Machine-learning estimates, not calculations

monoclinic ZrO<sub>2</sub> [P2<sub>1</sub>/c, no. 14], interstitial iron (Fe<sub>i</sub>) diffusion, singly positive | estimated r²SCAN | migration barrier 2.67 eV
monoclinic HfO<sub>2</sub> [P2<sub>1</sub>/c, no. 14], interstitial selenium (Se<sub>i</sub>) diffusion, doubly positive | surrogate r²SCAN | migration barrier 2.61 eV
orthorhombic YF<sub>3</sub> [Pnma, no. 62], interstitial zirconium (Zr<sub>i</sub>) diffusion, doubly positive | ML-estimated r²SCAN | migration barrier 1.72 eV
rutile TiO<sub>2</sub> [P4<sub>2</sub>/mnm, no. 136], interstitial tungsten (W<sub>i</sub>) diffusion, doubly positive | ML-predicted r²SCAN | migration barrier 1.76 eV
zincblende ZnSe [F-43m, no. 216], interstitial gold (Au<sub>i</sub>) diffusion, singly negative | estimated r²SCAN | migration barrier 0.72 eV
corundum Al<sub>2</sub>O<sub>3</sub> [R-3c, no. 167], interstitial iron (Fe<sub>i</sub>) diffusion, net charge 0 | ML-predicted r²SCAN | migration barrier 2.16 eV
zincblende ZnTe [F-43m, no. 216], interstitial iron (Fe<sub>i</sub>) diffusion, singly positive | ML-predicted r²SCAN | migration barrier 0.39 eV
GaAs [F-43m], W migration by the vacancy mechanism, zinc-blende, on Ga's site, paired with a vacancy of Ga, charge 0 | estimated r²SCAN | migration barrier 2.27 eV
diamond-cubic Ge [Fd-3m, no. 227], migration of the Se<sub>Ge</sub>–V<sub>Ge</sub> pair, net charge 0 | estimated r²SCAN | migration barrier 1.48 eV
bulk 2H-WS<sub>2</sub> [P6<sub>3</sub>/mmc, no. 194], interstitial arsenic (As<sub>i</sub>) diffusion, singly negative | ML-estimated r²SCAN | migration barrier 0.99 eV
LiTaO3 [R3c], S migration by the interstitial mechanism, rhombohedral, charge +2 | ML-predicted r²SCAN | migration barrier 1.31 eV
cuprite Cu<sub>2</sub>O [Pn-3m, no. 224], interstitial vanadium diffusion, net charge +4 | ML-r²SCAN | migration barrier 0.82 eV
zircon-type ZrSiO<sub>4</sub> [I4<sub>1</sub>/amd, no. 141], interstitial antimony (Sb<sub>i</sub>) diffusion, singly negative | ML-estimated HSE06 | migration barrier 0.51 eV
fluorite-type CaF<sub>2</sub> [Fm-3m, no. 225], interstitial hafnium (Hf<sub>i</sub>) diffusion, doubly positive | surrogate HSE06 | migration barrier 2.06 eV
zincblende ZnS [F-43m, no. 216], interstitial gallium (Ga<sub>i</sub>) diffusion, singly positive | ML-predicted r²SCAN | migration barrier 0.98 eV
wurtzite AlN [P6<sub>3</sub>mc, no. 186], interstitial gallium (Ga<sub>i</sub>) diffusion, singly negative | ML-predicted r²SCAN | migration barrier 0.97 eV